According to ML-r²SCAN, monoclinic SrTiP2O8 [C2/c, No. 15] has an average electron effective mass of 4.5 m₀.
At the ML-r²SCAN+rVV10 level, trigonal In2GeSe2 [P-3m1, No. 164] shows an average electron effective mass of 0.112 m₀.
According to ML-HSE06 with spin-orbit coupling where it matters, over all directions, monoclinic Al2Ge2O7 [P21/c, No. 14] (carriers: electrons) has an average electron effective mass of 0.41 m₀.
According to ML-r²SCAN+rVV10, Ca6InBi2I3O9 [P4/nmm] has an average electron effective mass of 0.40 m₀.
At the ML-r²SCAN+U level, Tl2MgCrF6 [I4/mmm] shows an average electron effective mass of 0.57 m₀.
At the ML-r²SCAN level, triclinic W2MoZrO10 [P-1, No. 2] shows an average electron effective mass of 1.24 m₀.
According to ML-r²SCAN, monoclinic BiSmCa2O6 [C2/m, No. 12] has an average electron effective mass of 0.65 m₀.
At the ML-r²SCAN level, NaNpCl4 [I41/amd] shows an average electron effective mass of 23.3 m₀.
At the ML-r²SCAN level, Cd2ZrO4 [Fddd] shows an average electron effective mass of 0.35 m₀.
At the ML-r²SCAN+U level, AgMgCuF6 [C2/c] shows an average electron effective mass of 6.7 m₀.
At the ML-r²SCAN+rVV10 level, monoclinic IrCrCl6 [C2, No. 5] shows an average electron effective mass of 5.0 m₀.
At the ML-r²SCAN level, Cs4Rb2Pd(HIO6)2·8H2O [P-1] shows an average electron effective mass of 1.13 m₀.
At the ML-r²SCAN level, Ba15MgSn8O32 [Cm] shows an average electron effective mass of 0.43 m₀.
At the ML-r²SCAN+rVV10 level, tetragonal MgSi4C3N2 [I-4m2, No. 119] shows an average electron effective mass of 0.37 m₀.
According to ML-HSE06 with spin-orbit coupling where it matters, over all directions, orthorhombic Ba4Sb2Te [Pbam, No. 55] has an average electron effective mass of 0.43 m₀.
According to ML-r²SCAN, monoclinic SnNaBrF2 [P21/m, No. 11] has an average electron effective mass of 0.76 m₀.
According to ML-r²SCAN+rVV10, monoclinic UCs2Se3 [C2/m, No. 12] has an average electron effective mass of 9.1 m₀.
At the ML-r²SCAN level, monoclinic Cu3V2HfK3S9 [P21/c, No. 14] shows an average electron effective mass of 7.5 m₀.
At the ML-r²SCAN+rVV10 level, monoclinic PbKNaCl6 [C2, No. 5] shows an average electron effective mass of 2.14 m₀.
At the ML-r²SCAN level, Zr15WO32 [I-42m] shows an average electron effective mass of 2.57 m₀.
According to ML-r²SCAN, triclinic Sn7K6AsHO14 [P-1, No. 2] has an average electron effective mass of 1.23 m₀.
At the ML-r²SCAN+rVV10 level, triclinic C14H8Br6 [P-1, No. 2] shows an average electron effective mass of 2.8 m₀.
At the ML-r²SCAN+U level, triclinic V2AuO6 [P-1, No. 2] shows an average electron effective mass of 2.61 m₀.
According to ML-r²SCAN, monoclinic Au6Ga3Lu3Y4O24 [C2/m, No. 12] has an average electron effective mass of 1.28 m₀.